Estimated by a model fitted to DFT

{"compound": "wurtzite AlN", "space_group": "P63mc", "system": "Li_Al-Li_i pair", "method": "surrogate HSE06", "remark": "shallow levels aren't counted", "ε(+1/0) − E_V [eV]": 0.58}
{"compound": "c-BN", "system": "nearest-neighbour configuration of the Sn_B substitutional defect and the Ag-on-B substitution", "method": "ML-HSE06", "remark": "shallow levels aren't counted", "0/-1 level relative to the VBM [eV]": 2.15}
{"compound": "bixbyite In2O3", "system": "extra, interstitial chromium atom beside substitutional zinc on the indium sublattice", "method": "ML-predicted HSE06", "remark": "shallow levels aren't counted", "transition level above valence band (+2/+1) [eV]": 1.84}
{"compound": "HfZrO4", "space_group": "Pc", "system": "diffusing Fe interstitials in the 0 charge state, ordered ferroelectric", "method": "ML-estimated r2SCAN", "long-range migration barrier [eV]": 1.59}
{"compound": "zinc-blende InP", "system": "complex of interstitial F and a Mn atom at an interstitial site", "method": "ML-estimated HSE06", "binding energy (positive if they attract) (Fermi level at the valence band's top) [eV]": 0.27}
{"compound": "α-quartz SiO2", "system": "nearest-neighbor pair of Se substituting for O and Al substituting for Si", "method": "estimated HSE06", "remark": "shallow levels aren't counted", "thermodynamic charge transition level (+1/0) from the valence band [eV]": 2.07}
{"compound": "SiGe, ordered as zinc blende (the real alloy is random)", "system": "single Sn atom replacing Si as a nearest neighbour of the F interstitial", "method": "ML-HSE06", "binding energy (attraction positive) for Sn_Si(0) + F_i(-1) → Sn_Si–F_i(-1) [eV]": 0.06}
{"compound": "m-HfO2", "system": "Na_Hf-N_i pair", "method": "ML-HSE06", "neutral-state association energy [eV]": 4.86}
{"compound": "corundum (Al2O3)", "system": "La_Al-Na_i complex", "method": "estimated HSE06", "remark": "shallow levels aren't counted", "location of ε(+1/-1) above the valence band edge [eV]": 7.43}
{"compound": "α-quartz GeO2", "system": "nearest-neighbour configuration of the H interstitial and an extra C atom between lattice sites", "method": "estimated HSE06", "complex binding energy for total charge +3 [eV]": -0.91}
{"compound": "beta-Ga2O3", "space_group": "C2/m", "system": "one Y atom in place of a host Ga atom with the Mg-on-Ga substitution as its nearest neighbour", "method": "ML-HSE06", "binding energy (positive if they attract) (Fermi level at the host's own trapped hole's level) [eV]": 0.24}
{"compound": "germanium", "system": "vacancy-assisted Fe on Ge sites (with V_Ge) in charge state +2", "method": "estimated r2SCAN", "energy barrier for diffusion (excluding formation) [eV]": 1.13}
{"compound": "InGaZnO4", "space_group": "P2/m", "system": "magnesium at a gallium site next to substitutional sodium on the indium sublattice, an ordered alloy", "method": "ML-HSE06", "remark": "shallow levels aren't counted", "ε(-2/-3) − E_V [eV]": 1.47}
{"compound": "sinoite (Si2N2O)", "system": "1NN complex of Ca substituting for Si with a single O atom replacing N", "method": "ML-HSE06", "binding energy of the 0 complex [eV]": 2.52}
{"compound": "3C-SiC", "space_group": "F-43m", "system": "Cl on C's site next to interstitial H", "method": "surrogate HSE06", "energy gain upon Cl_C(+1) + H_i(+1) → Cl_C–H_i(+2) [eV]": 1.89}
{"compound": "C", "space_group": "Fd-3m", "system": "nearest-neighbor pair of a V_C vacancy and substitutional boron on the carbon sublattice", "method": "ML-HSE06", "neutral complex dissociation energy [eV]": 3.88}
{"compound": "zinc-blende GaP", "system": "extra, interstitial fluorine atom beside strontium replacing a gallium atom", "method": "ML-estimated HSE06", "remark": "shallow levels aren't counted", "transition level above valence band (+1/0) [eV]": 0.05}
{"compound": "TiN", "space_group": "Fm-3m", "system": "vacancy-mediated selenium diffusion, rock-salt, on N's site, paired with a vacancy of N", "method": "ML-estimated r2SCAN", "migration barrier [eV]": 3.78}
{"compound": "B3 AlAs", "system": "1NN complex of a vacancy on the As sublattice with substitutional B on the Al site", "method": "ML-predicted HSE06", "complex binding energy for total charge +3 [eV]": 0.35}
{"compound": "LiTaO3", "space_group": "R3c", "system": "migration of interstitial tin, rhombohedral, charge 0", "method": "ML-r2SCAN", "migration barrier [eV]": 0.87}
{"compound": "TiO2", "system": "As_Ti bound to a nearest-neighbour Ti vacancy with charge -3, rutile", "method": "ML-estimated r2SCAN", "energy barrier for diffusion (excluding formation) [eV]": 1.88}
{"compound": "hafnon, HfSiO4", "system": "Re substituting for Si as a nearest neighbour of one B atom in place of a host Si atom", "method": "estimated HSE06", "binding energy for E_F pinned at the valence band's top [eV]": -0.62}
{"compound": "orthorhombic NiSi", "system": "Ga_Ni-V_Ni pair", "method": "ML-r2SCAN", "migration barrier [eV]": 2.45}
{"compound": "zinc-blende GaSb", "system": "Ge_i, q = 0", "method": "estimated r2SCAN", "migration barrier [eV]": 0.52}
{"compound": "monoclinic ZrO2", "space_group": "P21/c", "system": "Na_Zr substitutional defect immediately neighbouring a vacancy left by a missing O atom", "method": "surrogate HSE06", "remark": "shallow levels aren't counted", "ε(+2/+1) − E_V [eV]": 0.43}
{"compound": "rutile SnO2", "system": "Nb on Sn's site next to Y on Sn's site", "method": "ML-HSE06", "stabilization energy of the pair in Nb_Sn(+1) + Y_Sn(0) → Nb_Sn–Y_Sn(+1) [eV]": 0.48}
{"compound": "GaN", "system": "-2 state of Ta_Ga + V_Ga complex, wurtzite", "method": "ML-r2SCAN", "hopping barrier for long-range diffusion [eV]": 2.48}
{"compound": "diamond cubic Si", "space_group": "Fd-3m", "system": "Sn on Si's site next to vanadium (V, which isn't a vacancy) on Si's site", "method": "ML-predicted HSE", "remark": "shallow levels aren't counted", "transition level above valence band (0/-1) [eV]": 1.13}
{"compound": "tetragonal SrTiO3", "system": "H_int in charge state -1", "method": "ML-HSE06", "migration barrier [eV]": 0.93}
{"compound": "bulk 2H-MoS2", "system": "Lu on Mo's site next to Si on S's site", "method": "ML-predicted HSE06", "remark": "shallow levels aren't counted", "0/-1 level below the conduction band minimum [eV]": 1.01}
{"compound": "rhombohedral LaAlO3", "system": "Be_La substitutional defect and the Ti_Al substitutional defect on neighbouring sites", "method": "ML-HSE06", "remark": "shallow levels aren't counted", "CBM-referenced depth of ε(-1/-2) [eV]": 0.33}
{"compound": "C-type Sc2O3", "system": "Ge_Sc-Fe_i complex", "method": "surrogate HSE06", "remark": "shallow levels aren't counted", "thermodynamic -1/-2 level above the valence band [eV]": 5.28}